Machine-learning estimates, not calculations

crystal	space group	case	theory	result
corundum (aluminum(III) oxide)	-	Ga–K defect pair (GaAl–KAl)	ML-HSE06	binding energy for (Ga$_{\mathrm{Al}}$-K$_{\mathrm{Al}}$)[1+] from Ga$_{\mathrm{Al}}$[0] + K$_{\mathrm{Al}}$[1+] (positive if bound) 0.31 eV
monoclinic hafnium(IV) oxide	P2$_1$/c, No. 14	Lu–N defect pair (LuHf–NO)	ML-predicted HSE06	binding energy for (Lu$_{\mathrm{Hf}}$-N$_{\mathrm{O}}$)[5+] from Lu$_{\mathrm{Hf}}$[0] + N$_{\mathrm{O}}$[5+] (positive if bound) 1.25 eV